La4Ti3Ga12Ge9O48 (P3c1); ML-r²SCAN; Debye sound velocity v_D: 4.06 km s⁻¹
AgAl3P6O20 (C2221, #20); ML-r²SCAN; Debye sound velocity v_D: 4.39 km s⁻¹
BaMg2IrIn (P4/mmm); ML-r²SCAN; Debye sound velocity v_D: 2.37 km s⁻¹
AgLiGa3 (C2/m); ML-r²SCAN; Debye sound velocity v_D: 2.08 km s⁻¹
titanium osmium silicide (TiOs2Si2) (I4/mmm, #139); ML-r²SCAN; Debye sound velocity v_D: 3.17 km s⁻¹
Nd3Zn4Sn4 (Immm); ML-r²SCAN; Debye sound velocity v_D: 2.60 km s⁻¹
cerium titanium manganese nitride (Ce4TiMn3N6) (Pm-3m, #221); ML-r²SCAN; Debye sound velocity v_D: 3.94 km s⁻¹
intermetallic Ba9Mg7Zn3Au2 (P31m, #157); ML-r²SCAN; Debye sound velocity v_D: 1.62 km s⁻¹
Ga3SeS2 (I4/mmm, #139); ML-r²SCAN; Debye sound velocity v_D: 2.80 km s⁻¹
Sr2Ac2GeSeO8 (Pm); ML-r²SCAN; Debye sound velocity v_D: 2.88 km s⁻¹
BaCu2Ru3 (Cmcm); ML-r²SCAN; Debye sound velocity v_D: 2.39 km s⁻¹
tantalum manganese carbide (TaMn2C2) (R-3m, #166); ML-r²SCAN; Debye sound velocity v_D: 3.61 km s⁻¹
intermetallic MgNb3Al2 (P4/mmm, #123); ML-r²SCAN; Debye sound velocity v_D: 3.42 km s⁻¹
RbZnMn2Sn4O12 (C2/m, #12); ML-r2SCAN+U; Debye sound velocity v_D: 2.92 km s⁻¹
ordered In0.4Ga0.6As (P4/mnc, #128); ML-r²SCAN; Debye sound velocity v_D: 2.68 km s⁻¹
YbNb2Ge4 (I4/mmm); ML-r²SCAN; Debye sound velocity v_D: 3.31 km s⁻¹
Mn3TeS8 (R-3m, #166); ML-r2SCAN+rVV10; Debye sound velocity v_D: 2.61 km s⁻¹
NdN2Sn4 (R3c, #161); ML-r²SCAN; Debye sound velocity v_D: 1.98 km s⁻¹
praseodymium gallium silicide (PrGaSi) (I41md, #109); ML-r²SCAN; Debye sound velocity v_D: 3.46 km s⁻¹
Y3Zn4As8Pd3 (P3m1); ML-r²SCAN; Debye sound velocity v_D: 2.36 km s⁻¹
intermetallic Sc4NiZn2Al (R-3m, #166); ML-r²SCAN; Debye sound velocity v_D: 3.57 km s⁻¹
intermetallic RuRhSn (Ima2, #46); ML-r²SCAN; Debye sound velocity v_D: 2.88 km s⁻¹
calcium platinum gallium oxide (Ca2PtGaO6) (P21/c, #14); ML-r²SCAN; Debye sound velocity v_D: 3.82 km s⁻¹
K3CaLuB3AsO11 (P-1); ML-r²SCAN; Debye sound velocity v_D: 3.40 km s⁻¹
strontium zirconium ruthenium oxide (Sr2ZrRuO6) (I4/mmm, #139); ML-r2SCAN+U; Debye sound velocity v_D: 4.20 km s⁻¹
ordered Hf0.5Zr2.5N2 (C2/m, #12); ML-r²SCAN; Debye sound velocity v_D: 3.99 km s⁻¹
strontium yttrium silicide (Sr3Y2Si3) (R-3m, #166); ML-r²SCAN; Debye sound velocity v_D: 2.84 km s⁻¹
TiMn2Nb2ZnNiRu (Pmm2, #25); ML-r²SCAN; Debye sound velocity v_D: 3.34 km s⁻¹
CaCo2SbN (Cmcm); ML-r²SCAN; Debye sound velocity v_D: 3.16 km s⁻¹
intermetallic LaTiFe3Pt6 (F-43m, #216); ML-r²SCAN; Debye sound velocity v_D: 2.17 km s⁻¹
intermetallic Sr3InGaSn2 (Imm2, #44); ML-r²SCAN; Debye sound velocity v_D: 2.55 km s⁻¹
Zr2IrNi (P4/mmm); ML-r²SCAN; Debye sound velocity v_D: 2.07 km s⁻¹